Estimates from a network trained on simulations for known or invented materials (not first-principles results).

Crystal & Space group & Case & Method & Formation energy [eV] \\
\hline
OCo$_{2}$ & Pnma, orthorhombic & neutral Co vacancy, cobalt-rich environment & ML-r²SCAN & 0.0 \\
Y$_{6}$Bi$_{2}$As$_{3}$Te & C2/m, monoclinic & neutral Y vacancy, yttrium-rich environment & ML-r²SCAN+rVV10 & 3.5 \\